compound, symmetry, system, functional, remark, result
RuHo3C4, Immm, -, ML-DFT (r2SCAN), 4f levels left out, predicted band gap 0.0 eV
TaPaO4F2, Pnma, V_F, ML-DD-RSH-CAM, further charges may be stable, transition level above valence band (0/-1) 6.4 eV
SnH4S3O9, R3, -, ML-r2SCAN+rVV10, -, hole mass 7 m_e
cubic YB12(111)/monoclinic TaAs2(10-1) interface, -, -, ML-r2SCAN+rVV10, this method failed a lab check, work of separation 2.0 J/m²
HfSeS, P-3m1, "(0001) facet, from the bulk band edges", ML-r2SCAN+rVV10, -, ionization energy 6.1 eV
Sr2Bi2Te5, P-3m1, -, ML-r2SCAN and r2SCAN+rVV10, -, electronic permittivity 12
Cu2Ni12Si7, P-6, -, "ML-r2SCAN, quasi-harmonic to first order", -, mean linear thermal expansion at 300 K by r2SCAN 12 10⁻⁶/K
Mg2ZnO3, R3m, "Zn migration by the vacancy mechanism, charge: 3, path: the easiest", ML-r2SCAN on a learned potential's paths, -, migration barrier 1.1 eV
"β-Al0.5In0.25Ga1.25O3–β-AlGa0.5In0.5O3 heterointerface, pseudomorphic on β-Al0.25Ga1.75O3(001)", -, -, an ML model of a dielectric-dependent hybrid with spin–orbit coupling, this method failed a lab check, electron barrier from the first layer into the second -0.1 eV
ruthenium(IV) oxide, Pa-3, (111) facet, ML-r2SCAN+rVV10, -, work function 5.7 eV
hafnium orthosilicate, I41/a, "V_O[0], at the O-rich extreme", ML-DFT (r2SCAN), -, defect formation energy 6.4 eV
Y3Mg3Co, Fd-3m, -, ML-DFT (r2SCAN), -, bulk modulus 48 GPa
Rb4Si3CF20, I-4c2, -, ML-DFT (r2SCAN), -, electronic permittivity 1.9
C8H14I2N2, Cmce, -, ML-r2SCAN+rVV10, -, hole mass 2.7 m_e
W5Ta5Rb2K3O30, P-1, "(-111) facet, from the bulk band edges", ML-DFT (r2SCAN), -, ionization energy 7.3 eV
ordered Hg0.5Cd0.5F2, P4/mmm, -, ML-r2SCAN+rVV10, -, shear modulus 29 GPa
interface between ZrCr2 and GaN(0001), -, -, ML-DFT (r2SCAN), -, interface energy -0.7 J/m²
Cs4SrGa3Ti3O12(PaO4), P21, "neutral O vacancy, O-rich", ML-hybrid DFT (HSE06), -, defect formation energy 4.1 eV
monolayer GeS on HfSiS, -, -, ML-r2SCAN+rVV10 with HSE06 band edges, this method failed a lab check, electron barrier 1.5 eV
Pb2Ce3Ra4O12, P1, -, ML-DFT (r2SCAN), -, electronic permittivity 5.1
Ag3Ni2Mn, Fd-3m, -, ML-DFT (r2SCAN), -, predicted band gap 0.0 eV
Nb3HfBa4N8, R-3m, -, ML-DFT (r2SCAN), -, plasma frequency 3.8 eV
Ni3ZnSi4As, C2/c, -, ML-DFT (r2SCAN), -, energy of formation -0.3 eV/atom
NiCrAs, Pnma, -, ML-DFT (PBEsol), -, phonon-limited resistivity at 300 K 72 μΩ cm